These calculated values have been blurred a little, so none is exact.

The table lists the approximate HSE06 energy of segregation to the interface from within In0.25Ga0.75N for Cl as an interstitial at the interface of In0.25Ga0.75N on GaN(0001) (2.85×10¹⁴ per cm²) as -0.3 eV.
With approximate r2SCAN, the impurity energy at the interface relative to the Ge interior for Sb incorporated on Ge or Si sites at the boundary between the Ge layer and the underlying Si(111) (1.95×10¹⁴ per cm²) is -0.27 eV.
System: substitutional Te on Ge or Si sites at the Si0.5Ge0.5/Si(111) interface (0.65×10¹⁴ per cm²) (remark: the alloy is an ordered stand-in); functional: approximate r2SCAN; impurity energy at the interface relative to the Si interior: about 0.0 eV.
The impurity energy at the interface relative to the Si interior that approximate r2SCAN assigns to GaP on Si(001) with Bi incorporated on Si sites at the interface (1.69×10¹⁴ per cm²) is 0.05 eV.
With exchange and correlation described by approximate r2SCAN, the impurity energy at the interface relative to the Ge interior for substitutional Te on Ge or Si sites at the Ge/Si0.25Ge0.75(001) interface (0.79×10¹⁴ per cm²) (remark: the alloy is an ordered stand-in) is 0.1 eV.
Within the approximate r2SCAN approximation, the impurity energy at the interface relative to the Si interior for substitutional Te on Ge or Si sites at the Si0.5Ge0.5/Si(001) interface (1.69×10¹⁴ per cm²) (remark: the alloy is an ordered stand-in) takes the value about 0.03 eV.
The approximate r2SCAN energy of segregation to the interface from within In0.5Ga0.5As for substitutional Fe on the Al, Ga or In site at the In0.5Al0.5As/In0.5Ga0.5As(001) heterointerface (1.44×10¹⁴ per cm²) is 0.02 eV.
For H as an interstitial at the interface of Si on Si0.75Ge0.25(001) (1.66×10¹⁴ per cm²) (remark: the alloy is an ordered stand-in), the energy of segregation to the interface from within Si0.75Ge0.25 expected from approximate HSE06 is 0.01 eV.
Our approximate r2SCAN estimate of the energy of segregation to the interface from within Al0.5Ga0.5As for P in place of As at the interface of Al0.5Ga0.5As on GaAs(001) (1.56×10¹⁴ per cm²) is 0.0 eV.
